Task: estimate the ML model of a learned potential result for amorphous Ge11Si10S64Te15.
Answer: volumetric mass density 2.71 g/cc

Task: estimate the ML-r²SCAN+rVV10 result for cubic ordered La<sub>3</sub>GeSe<sub>0.5</sub>S<sub>1.5</sub> (Fm-3m).
Answer: modulus of rigidity (G) 42.4 GPa

Task: estimate the ML-HSE result for BaPbAl4O8 (Imm2).
Answer: high-frequency dielectric constant 3.16

Q: What does ML-r²SCAN+rVV10 with HSE06 band edges give for a tin(100) contact to hafnium disulfide monolayer (remark: this method failed a lab check)?
A: The φ<sub>Bn</sub> is 0.28 eV.